Estimates for ideal, clean interfaces

Nb2C(100) (Pnma)/WB2(10-12) (P63/mmc) interface by ML-estimated r2SCAN+rVV10 => work of separation 4.44 J m⁻²
Pt(111) (Fm-3m)/Ti2GaC(0001) (P63/mmc) interface by ML-estimated r2SCAN+rVV10 => work of separation 6.16 J m⁻²
RuAl(110) bonded to olivine-structured BeAl2O4(100) by ML-estimated r2SCAN+rVV10 (remark: this method failed a lab check: a work of adhesion's change between two substrates) => work of separation 1.55 J m⁻²
Ni3Sn4(001) (C2/m)/Ni3S2(10-11) (R32) interface by ML-estimated r2SCAN+rVV10 => work of separation 1.51 J m⁻²
I4/m Ti5Te4(110) on Cmc21 Gd3GaO6(110) by ML-estimated r2SCAN+rVV10 (remark: this method failed a lab check: work of separation) => work of separation 0.84 J m⁻²
Pt(100) (Fm-3m)/CdS(111)A (F-43m) interface by ML-estimated r2SCAN+rVV10 (remark: this method failed a lab check: work of separation) => work of separation 2.12 J m⁻²
P42/mnm IrO2(110) on R-3m BaGeF6(11-20) by ML-estimated r2SCAN+rVV10 (remark: this method failed a lab check: work of separation) => work of separation 1.15 J m⁻²
TaNi2(001) (I4/mmm)/ZrRu(110) (Pm-3m) interface by ML-estimated r2SCAN+rVV10 => work of separation 4.39 J m⁻²
Hf(0001) (P63/mmc)/TaAs2(10-1) (C2/m) interface by ML-estimated r2SCAN+rVV10 => work of separation 3.14 J m⁻²
NbP(001) (I41md)/Ho(0001) (P63/mmc) interface by ML-estimated r2SCAN+rVV10 => work of separation 3.7 J m⁻²
Ti3AlC(100) (Pm-3m)/Zr(0001) (P63/mmc) interface by ML-estimated r2SCAN+rVV10 => work of separation 3.86 J m⁻²
W5Si3(100) (I4/mcm)/MgAg(100) (Pm-3m) interface by ML-estimated r2SCAN+rVV10 => work of separation 2.19 J m⁻²